{"compound": "Al₃CoBa", "space_group": "Pm3̄m, cubic", "method": "ML-DFT-r2SCAN", "reflectance (550 nm) [%]": 48.5}
{"compound": "AuTi₃La₂As₄", "space_group": "P4̄m2, tetragonal", "method": "ML-DFT-r2SCAN", "reflectance (550 nm) [%]": 42.4}
{"compound": "Ru₃NbZr₂", "space_group": "Cmmm, orthorhombic", "method": "ML-DFT-r2SCAN", "reflectance (550 nm) [%]": 53.0}
{"compound": "La2Ni3AuBi4", "space_group": "P-4m2", "method": "ML-DFT-r2SCAN", "reflectance (550 nm) [%]": 51.6}
{"compound": "Nb6CuSb2Te2", "space_group": "P4/nmm", "method": "ML-DFT-r2SCAN", "reflectance (550 nm) [%]": 49.8}
{"compound": "BiInZn", "space_group": "F4̄3m, cubic", "method": "ML-DFT-r2SCAN", "reflectance (550 nm) [%]": 75.4}
{"compound": "AlTb", "space_group": "Pm3̄m, cubic", "method": "ML-DFT-r2SCAN", "reflectance (550 nm) [%]": 62.6}
{"compound": "Ag₃Rh₄ZrSr₂", "space_group": "P4̄m2, tetragonal", "method": "ML-DFT-r2SCAN", "reflectance (550 nm) [%]": 51.6}